Estimated by a model fitted to DFT

InGaZnO4 (P2/m), Ca on In's site next to N on O's site, an ordered alloy | ML-HSE06 (remark: shallow levels aren't counted) | trap level Et − Ev (4+/3+): 0.63 eV
rutile GeO2 (P42/mnm), Si on O's site next to interstitial Li | ML-predicted HSE06 (remark: shallow levels aren't counted) | trap level Et − Ev (+/0): 2.4 eV
hafnium zirconate (Pc), In–Y defect pair (In_{Zr}–Y_{Zr}), alloy with ordered site occupancy | estimated HSE06 (remark: shallow levels aren't counted) | trap level Et − Ev (+/0): 0.53 eV
4H-carborundum, S–Na defect pair (S_{C}–Na_{i}) | estimated HSE06 (remark: shallow levels aren't counted) | trap level Et − Ev (3+/2+): 1.91 eV
zinc-blende indium(III) phosphide (F-43m), Mg–F defect pair (Mg_{In}–F_{i}) | estimated HSE06 (remark: shallow levels aren't counted) | trap level Et − Ev (0/2-): 0.8 eV
wurtzite gallium(III) nitride (P6_3mc), Be–N defect pair (Be_{i}–N_{i}) | ML-estimated HSE06 (remark: shallow levels aren't counted) | trap level Et − Ev (3+/2+): 0.14 eV
HfSiO4 (I41/amd), As on Hf's site next to Re on Hf's site | ML-predicted HSE06 (remark: shallow levels aren't counted) | trap level Et − Ev (3-/4-): 6.07 eV
alpha-quartz silicon dioxide, I–vacancy defect pair (I_{O}–V_{O}) | ML-estimated HSE06 (remark: shallow levels aren't counted) | trap level Et − Ev (+/0): 5.72 eV
baddeleyite (zirconium oxide), Cl–Li defect pair (Cl_{i}–Li_{i}) | estimated HSE06 (remark: shallow levels aren't counted) | trap level Et − Ev (3+/2+): 0.33 eV
beta-Ga2O3 (C2/m), Al on Ga's site next to interstitial Mn | ML-predicted HSE06 (remark: shallow levels aren't counted) | trap level Et − Ev (3+/2+): 1.37 eV
polar orthorhombic hafnium dioxide (Pca2_1), Lu–Ta defect pair (Lu_{Hf}–Ta_{Hf}) | ML-predicted HSE06 (remark: shallow levels aren't counted) | trap level Et − Ev (-/2-): 5.35 eV
diamond cubic elemental silicon, Bi–Cr defect pair (Bi_{Si}–Cr_{i}) | surrogate HSE06 (remark: shallow levels aren't counted) | trap level Et − Ev (2+/+): 0.53 eV
tetragonal strontium titanium oxide (I4/mcm), Si–F defect pair (Si_{Sr}–F_{i}) | ML-predicted HSE06 (remark: shallow levels aren't counted) | trap level Et − Ev (+/-): 3.05 eV
zinc-blende aluminium arsenide (F-43m), Ge–Si defect pair (Ge_{Al}–Si_{Al}) | ML-predicted HSE06 (remark: shallow levels aren't counted) | trap level Et − Ev (2+/+): 1.98 eV
diamond-cubic germanium (Fd-3m), B–F defect pair (B_{Ge}–F_{i}) | ML-predicted HSE06 (remark: shallow levels aren't counted) | trap level Et − Ev (0/2-): 0.58 eV
wurtzite aluminium nitride (P6_3mc), B–La defect pair (B_{Al}–La_{Al}) | ML-predicted HSE06 (remark: shallow levels aren't counted) | trap level Et − Ev (+/0): 0.93 eV
α-aluminium oxide (R-3c), B–Co defect pair (B_{Al}–Co_{i}) | ML-HSE06 (remark: shallow levels aren't counted) | trap level Et − Ev (+/0): 6.07 eV
tetragonal stannous oxide, C–C defect pair (C_{Sn}–C_{i}) | ML-predicted HSE06 (remark: shallow levels aren't counted) | trap level Et − Ev (2+/0): 0.58 eV
Cu2O (Pn-3m), Si on O's site next to Ta on Cu's site | ML-HSE06 (remark: shallow levels aren't counted) | trap level Et − Ev (+/0): 1.74 eV
diamond (carbon), Cl–C defect pair (Cl_{C}–C_{i}) | estimated HSE06 (remark: shallow levels aren't counted) | trap level Et − Ev (+/0): 3.32 eV
cubic gallium(III) arsenide, F–Lu defect pair (F_{As}–Lu_{Ga}) | surrogate HSE06 (remark: shallow levels aren't counted) | trap level Et − Ev (2+/+): 0.62 eV
bixbyite indium sesquioxide, Sc–F defect pair (Sc_{In}–F_{i}) | ML-estimated HSE06 (remark: shallow levels aren't counted) | trap level Et − Ev (0/-): 1.12 eV
zinc-blende gallium(III) phosphide (F-43m), S–Cr defect pair (S_{P}–Cr_{i}) | ML-HSE06 (remark: shallow levels aren't counted) | trap level Et − Ev (2+/+): 0.77 eV
β-Si3N4 (P63/m), C on Si's site next to interstitial Be | ML-estimated HSE06 (remark: shallow levels aren't counted) | trap level Et − Ev (3-/4-): 5.41 eV
cubic Sc2O3 (Ia-3), Ca on Sc's site next to S on O's site | ML-estimated HSE06 (remark: shallow levels aren't counted) | trap level Et − Ev (5+/3+): 0.45 eV
anatase titania (I4_1/amd), P–Cu defect pair (P_{O}–Cu_{i}) | ML-HSE06 (remark: shallow levels aren't counted) | trap level Et − Ev (8+/6+): 1.68 eV